# Values estimated by a neural network (not calculations)

With ML-DFT-PBEsol, we obtain for the BeGa2Te4(101) surface in I-42m a surface energy of 0.40 J/m². Calculations on KO2 in P2_1/c with ML-DFT-r2SCAN yield an estimated band gap of 0.50 eV. Calculations on Sr2FeWO6 in P-1 with ML-r2SCAN+U and HSE06 yield a static permittivity of 23.5. Calculations on the InAs/AlAsSb (93.75% Sb) heterojunction, (001) orientation, at the in-plane lattice constant of GaSb with ML-HSE06+SOC (remark: this method failed a lab check) yield a hole barrier from the first layer into the second of -0.16 eV. With ML-r2SCAN+rVV10, we obtain for Ba2Sr14Mg16GeSe7 in P4/mmm a bulk modulus of 30.8 GPa. Calculations on amorphous Co84Bi16 oxide with ML-r2SCAN with HSE06's shift (remark: a learned potential made the glass; this method failed a lab check) yield an estimated Tauc gap of 3.56 eV. Calculations on the GaN/In0.1875Al0.4375Ga0.375N heterojunction, (10−10) orientation, at the in-plane lattice constant of ZnO with ML-HSE06+SOC (remark: this method failed a lab check) yield a hole barrier from the first layer into the second of 0.12 eV. With ML-r2SCAN+rVV10, we obtain for AgCu3Ga4Se8 in P1 a hole mass of 0.71 m_e. Calculations on the (10-10) surface of HfGe2N4 in P63/mmc (from the bulk band edges) with ML-DFT-r2SCAN yield an ionization potential of 5.35 eV. With ML-DFT-r2SCAN, we obtain for Au4In3Al4 in Immm a plasma frequency of 6.15 eV. With ML-DFT-r2SCAN, we obtain for amorphous Si59Mg33La8 oxide (remark: a learned potential made the glass) an estimated gap with tail states of 4.34 eV. Calculations on trigonal BaMg2As2(0001) covered by TiSi2(021) (Cmcm) with ML-r2SCAN+rVV10 with HSE06 band edges (remark: this method failed a lab check) yield an electron barrier of 0.61 eV. Calculations on a pair of In_Al and Al_In antisite defects in Al3In7 in P4mm (charge: 0) with ML-DFT-r2SCAN yield an energy to exchange two nearby atoms of 0.00 eV. Calculations on Er2Ti3O9 in P-3c1 with ML-DFT-HSE06 (remark: 4f levels left out) yield an estimated band gap of 3.97 eV. Calculations on the Pd3TeSe3(11-20) surface in R3m with ML-RPBE yield an adsorption energy of H by RPBE of 0.11 eV. Calculations on the MgHgZn2Te4(102) surface in I-42m with an ML model of the study of adsorption in HSE06+D4 (starting from r2SCAN+rVV10's structures) yield an adsorption energy of CO by HSE06+D4 of -0.54 eV. With ML-r2SCAN with HSE06 band edges, we obtain for VPd3 on BP(001) (remark: this method failed a lab check) an electron barrier of 1.33 eV. With ML-DFT-r2SCAN, we obtain for Au5Ge2 in Cmcm an estimated band gap of 0.00 eV. With ML-r2SCAN+rVV10, we obtain for FrAg2Br3 in Cmcm a mean electron mass of 0.33 electron masses. Calculations on monoclinic YNbO4(010) on cubic CsH(100) with ML-r2SCAN+rVV10 (remark: this method failed a lab check) yield a work of separation of 0.47 J/m². Calculations on Sr13H13F3O6 in P-1 with ML-r2SCAN+rVV10 yield an estimated band gap of 3.51 eV. Calculations on a-Si27Al4.5La3.1O65.4 with ML-DFT-HSE06 (remark: a learned potential made the glass) yield an estimated gap with tail states of 5.81 eV. Calculations on Tl3Cd3AsO6 in C222_1 with ML-DFT-r2SCAN yield a hole mass of 1.24 m_e. Calculations on hexagonal MoSe2(0001) covered by cubic V(110), coincidence cell 2 with ML-r2SCAN+rVV10 with HSE06 band edges (remark: this method failed a lab check) yield an electron barrier of 0.65 eV. With ML-r2SCAN+rVV10, we obtain for amorphous Si73Co27 oxide (remark: a learned potential made the glass) a density of 2.70 g/cm³. With ML-r2SCANh, we obtain for C7H7BrOS in P212121 an electronic permittivity of 2.91. With ML-DFT-HSE06, we obtain for CuGeSbS in Pmn21 an energy of formation of -0.16 eV per atom. With ML-DD-r2SCANH with spin-orbit coupling, we obtain for ZnCrP2S6 in P21 an estimated band gap of 2.53 eV. With ML-r2SCAN+rVV10 with HSE06 band edges, we obtain for cubic KZnF3(100) covered by tetragonal RuO2(101) (remark: this method failed a lab check) an electron barrier of 2.84 eV. Calculations on the (010) surface of NaCaBiF6 in P212121 with ML-DFT-PBEsol yield a surface energy of 0.37 J/m². With ML-HSE06+SOC, we obtain for In0.4375Ga0.5625As/AlAs0.75P0.25 on AlAs(001) (remark: this method failed a lab check) an electron barrier from the first layer into the second of 0.34 eV. With ML-HSE06+SOC, we obtain for the Al0.125Ga0.875As0.9375P0.0625/Si heterojunction, (001) orientation, at the in-plane lattice constant of Si0.6875Ge0.3125 (remark: this method failed a lab check) a hole barrier from the first layer into the second of 0.29 eV.